At the ML-DFT (r2SCAN) level, Hf2Ni2Bi [P4/mbm] shows an interband ε2 (3 eV) of 17.9.
At the ML-DFT (r2SCAN) level, Hf3InGa4Os2Ru6 [I-4m2] shows an interband ε2 (3 eV) of 19.6.
According to ML-DFT (r2SCAN), Zn2PtIn7 [P-4m2] has an interband ε2 (3 eV) of 8.0.
According to ML-DFT (r2SCAN), ZrSc6Al6Cu3 [P4/mmm] has an interband ε2 (3 eV) of 12.3.
According to ML-r2SCAN+rVV10, Ca2CdBi2 [Ibam] has an interband ε2 (3 eV) of 18.7.
According to ML-DFT (r2SCAN), CaScMgPt2 [I-4m2] has an interband ε2 (3 eV) of 9.2.
At the ML-DFT (r2SCAN) level, ScCuAg2 [F-43m] shows an interband ε2 (3 eV) of 9.6.
According to ML-DFT (r2SCAN), RhPd8Pt2 [C2/m] has an interband ε2 (3 eV) of 10.8.
At the ML-DFT (r2SCAN) level, Ti2In2FeCuIr10 [Cmmm] shows an interband ε2 (3 eV) of 23.9.
At the ML-DFT (r2SCAN) level, Ni9PtBi2 [P4/mmm] shows an interband ε2 (3 eV) of 11.5.
At the ML-DFT (r2SCAN) level, HfTiPd4Zn2 [P4/mmm] shows an interband ε2 (3 eV) of 12.2.
According to ML-DFT (r2SCAN), FFe3Ge2 [P6/mmm] has an interband ε2 (3 eV) of 12.9.
At the ML-DFT (r2SCAN) level, Pd6AlGa2 [P4_2/mnm] shows an interband ε2 (3 eV) of 9.0.
According to ML-DFT (r2SCAN), SrAu4ZnAl2 [R-3m] has an interband ε2 (3 eV) of 9.4.
According to ML-r2SCAN+rVV10, Th3Bi2C2 [C2/m] has an interband ε2 (3 eV) of 13.3.
At the ML-DFT (r2SCAN) level, Sc6InSi [Pm-3] shows an interband ε2 (3 eV) of 9.5.
According to ML-DFT (r2SCAN), Y3RhIn2Si3 [P-62m] has an interband ε2 (3 eV) of 18.5.
According to ML-DFT (r2SCAN), LaSr5Pd6 [Cmmm] has an interband ε2 (3 eV) of 7.31.
At the ML-DFT (r2SCAN) level, Nb2MoCN2 [Pmm2] shows an interband ε2 (3 eV) of 20.2.
At the ML-DFT (r2SCAN) level, YTmAl [P4/nmm] shows an interband ε2 (3 eV) of 9.4.
According to ML-DFT (r2SCAN), CsAg6O8(NO3) [Fmm2] has an interband ε2 (3 eV) of 4.86.
At the ML-DFT (r2SCAN) level, ordered RuAl0.75In0.25 [Pmmm] shows an interband ε2 (3 eV) of 11.5.
At the ML-DFT (r2SCAN) level, Ga2AgPt5 [I4/mmm] shows an interband ε2 (3 eV) of 17.0.
At the ML-DFT (r2SCAN) level, Cd2OsO4 [I4_1/acd] shows an interband ε2 (3 eV) of 2.33.
At the ML-DFT (r2SCAN) level, YMgIn [Pnma] shows an interband ε2 (3 eV) of 12.8.
According to ML-DFT (r2SCAN), Sr3La2O7 [I4/mmm] has an interband ε2 (3 eV) of 0.234.
At the ML-DFT (r2SCAN) level, BaSc2Si9 [R-3m] shows an interband ε2 (3 eV) of 19.0.
At the ML-DFT (r2SCAN) level, SrHf2Ni [R3m] shows an interband ε2 (3 eV) of 10.4.
At the ML-DFT (r2SCAN) level, Ti5TaAl4 [P4/mmm] shows an interband ε2 (3 eV) of 15.0.
According to ML-DFT (r2SCAN), Nb2TaRh5 [Pbam] has an interband ε2 (3 eV) of 29.3.
According to ML-DFT (r2SCAN), Ca3Ir4Si4 [I-43m] has an interband ε2 (3 eV) of 8.5.
According to ML-DFT (r2SCAN), Ti2Nb2In [C2/m] has an interband ε2 (3 eV) of 18.4.